Estimated by a model fitted to DFT

HfO2 in Pca21, W on Hf's site next to interstitial Cu by ML-predicted hybrid DFT (HSE06) -> binding energy Eb (positive = bound) for neutral pair from neutral constituents 1.17 eV
4H-CSi, pair made of an arsenic-for-carbon substitution and a zirconium-for-silicon substitution by estimated hybrid DFT (HSE06) -> binding energy Eb (positive = bound) for (As_C-Zr_Si)• from As_C• + Zr_Si× 0.16 eV